Output of a DFT surrogate for known or invented materials (not first-principles results).

K0.5Na0.5NbO3/BiYO3, strained to BaZrO3 (001) | an ML model of a dielectric-dependent hybrid + spin-orbit coupling (remark: this method failed a lab check) | conduction band step from K0.5Na0.5NbO3 to BiYO3 1.50 eV